Formula	Symmetry	System	Theory	Remark	Result
MnBaP$_{2}$Se$_{8}$	P$\bar{3}$, no. 147	-	ML-r²SCAN+rVV10	-	plasma frequency 0.58 eV
Al8Sb7P	F-43m	P on Al's site	ML-HSE06	further charges may be stable	transition level above valence band (+1/0) 0.74 eV
(01$\bar{1}$5)-oriented Cs$_{2}$ThB$_{2}$O$_{6}$ surface	R$\bar{3}$m, no. 166	-	ML-r2SCAN	-	ionization potential 4.26 eV
(1 0 0)-oriented Pt$_{12}$Ta$_{3}$Ru$_{2}$Mo surface	Cmm2, no. 35	-	ML-r2SCAN	-	work function 5.15 eV
Mg3Rh2Ag	Cmmm	neutral Mg vacancy, Mg-rich	ML-r2SCAN	-	defect formation energy 2.49 eV
ZnS(110) covered by HfNi$_{2}$Ga	-	-	ML-r2SCAN	-	interface energy 0.30 J/m²
Al(111) contact on ZnO(11$\bar{2}$0)	-	-	ML-r²SCAN+rVV10 with HSE06 band edges	this method failed a lab check	electron barrier -0.11 eV
Hg dissolved in Cu at 600 K	-	-	ML-r2SCAN	-	free energy of segregation to grain boundaries -0.53 eV
H$_{3}$O$_{4}$N	R3, no. 146	-	ML-r²SCAN+rVV10	-	energy of formation -0.68 eV per atom
Mo$_{3}$W$_{2}$Zn$_{3}$N$_{10}$	P6$_{3}$/mmc, no. 194	-	ML-r2SCAN	-	mean lattice thermal conductivity with one isotope of each element at 300 K by the Boltzmann equation in r2SCAN 19.8 W/(m K)
Nb$_{2}$Ti$_{2}$O$_{9}$	Pmmn, no. 59	-	ML-r2SCAN	-	estimated band gap 2.73 eV
Rb2MnVGa3S11	P-1	Rb migration by the vacancy mechanism, charge: 1, path: the easiest	ML-HSE06 on a learned potential's paths	-	migration barrier 0.63 eV
Mn dissolved in Ag at 800 K	-	-	ML-r2SCAN	-	free energy of segregation to grain boundaries -0.01 eV
Ra$_{2}$As$_{4}$SO$_{13}$	Pnma, no. 62	-	ML-r²SCANh	-	static permittivity 9.4
(0 0 1)-oriented AlAu$_{3}$Pd$_{4}$ surface	I4/mmm, no. 139	-	ML-r2SCAN	-	adsorption energy of H by r2SCAN -0.27 eV
amorphous silicon hafnium aluminum oxynitride (Si$_{0.51}$Hf$_{0.28}$Al$_{0.21}$O$_{0.758}$N$_{0.758}$)	-	-	ML-r²SCAN+rVV10	a learned potential made the glass	Young's modulus 161 GPa